Machine-learning estimates, not calculations

- I4/mmm TiAl3(001) on P-3m1 AgScSe2(10-12): ML-estimated r2SCAN+rVV10 (remark: this method failed a lab check: work of separation) work of separation 1.8 J/m²
- Sn(110) [I41/amd]/ScF3(110) [Pm-3m] stack: ML-estimated r2SCAN+rVV10 (remark: this method failed a lab check: work of separation) work of separation 0.3 J/m²
- Pd4S(100) [P-421c]/Re(0001) [P63/mmc] stack: ML-estimated r2SCAN+rVV10 work of separation 4.1 J/m²
- TiAl(101) on TaN-ended TaN(0001) (ε-TaN structure): ML-estimated r2SCAN+rVV10 (remark: this method has passed no lab check, and failed one on pairs that react) work of separation 3.4 J/m²
- Pt2Si3(10-10) [P63/mmc]/ThRh3(100) [Pm-3m] stack: ML-estimated r2SCAN+rVV10 work of separation 4.8 J/m²
- Hf3Ge2(100) [P4/mbm]/NaF(100) [Fm-3m] stack: ML-estimated r2SCAN+rVV10 (remark: this method failed a lab check: work of separation) work of separation 1 J/m²
- Ti9Se2(100) [Pbam]/PtCoO2(01-12) [R-3m] stack: ML-estimated r2SCAN+rVV10 work of separation 4.7 J/m²
- R-3c Ni3C(01-12) on P42/mnm MgTa2O6(101): ML-estimated r2SCAN+rVV10 (remark: this method failed a lab check: work of separation) work of separation 1.4 J/m²
- Al(100) [Fm-3m]/ZrSi2(010) [Cmcm] stack: ML-estimated r2SCAN+rVV10 work of separation 2.7 J/m²
- SiTe2(0001) [P-3m1]/Au(110) [Fm-3m] stack: ML-estimated r2SCAN+rVV10 work of separation 1.1 J/m²
- ZrSe3(001) [P21/m]/SiGe(110) [F-43m] stack: ML-estimated r2SCAN+rVV10 work of separation 0.6 J/m²
- corundum-type Al2O3(01−12) with a La(111) overlayer: ML-estimated r2SCAN+rVV10 (remark: this method failed a lab check: a work of adhesion's change between two substrates) work of separation 1.6 J/m²
- TiAl(001) [P4/mmm]/Pd4S(110) [P-421c] stack: ML-estimated r2SCAN+rVV10 work of separation 5.4 J/m²
- TaN-ended ε-TaN-type TaN(0001) with a CuZn(110) overlayer: ML-estimated r2SCAN+rVV10 (remark: this method has passed no lab check, and failed one on pairs that react) work of separation 2.1 J/m²
- Bi2O2Te(101) [I4/mmm]/ZnSe(111)A [F-43m] stack: ML-estimated r2SCAN+rVV10 work of separation 0.6 J/m²
- FeSe2(101) [Pnnm]/MgSiAs2(101) [I-42d] stack: ML-estimated r2SCAN+rVV10 work of separation 0.7 J/m²
- Im-3m V(110) on Fm-3m ScS(100): ML-estimated r2SCAN+rVV10 work of separation 2.4 J/m²
- YbPd(111) [Pm-3m]/AlF3(0001) [R-3c] stack: ML-estimated r2SCAN+rVV10 (remark: this method failed a lab check: work of separation) work of separation 1.6 J/m²
- Mg(0001) [P63/mmc]/CeO2(111) [Fm-3m] stack: ML-estimated r2SCAN+rVV10 (remark: this method failed a lab check: work of separation) work of separation 1.6 J/m²
- VC(001) with a Cu(001) overlayer: ML-estimated r2SCAN+rVV10 (remark: this method has passed no lab check, and failed one on pairs that react) work of separation 2.5 J/m²
- P4/mbm V3B2(110) on I4/mcm Ta2Si(211): ML-estimated r2SCAN+rVV10 work of separation 4.8 J/m²
- KBr(110) with an Au(001) overlayer: ML-estimated r2SCAN+rVV10 (remark: this method failed a lab check: a work of adhesion's change between two substrates) work of separation 0.5 J/m²
- YB4(001) [P4/mbm]/Pt(111) [Fm-3m] stack: ML-estimated r2SCAN+rVV10 work of separation 4.4 J/m²